## Sr2PdAl3 (space group Fmmm)
ML-r²SCAN results
solar-weighted absorptance of an optically thick sample: 35.0 %

## Li2InBRh8Se16 (space group P21/c), at 300 K
ML-r²SCAN results
frequency at which the normalised accumulated lattice thermal conductivity reaches 90%: 97 cm^-1

## NiPtO3 (space group P63cm)
ML-r²SCAN results
conduction-band effective mass parallel to the ab plane: 2.10 m0

## B2TeSe2 (space group Ibam)
ML-r2SCAN shifted to the HSE06 gap results
direct absorption coefficient at 589 nm: 0.2 per μm

## amorphous Si59Cu41 at 2.685 g/cm³
ML-r2SCAN+rVV10 results
remark: a learned potential made the glass; the potential biases the coordination
average coordination number Z: 5.5

## Ga2MgN (space group Cmcm)
ML-r²SCAN results
average sound speed v_avg: 3.51 km/s

## Te2SeS4O (space group C2/c)
ML-HSE results
real part of the refractive index: 2.87

## La15Hf15PtRh (space group Pm-3m)
ML-r²SCAN results
RMS Fermi velocity: 2.79 ×10⁵ m/s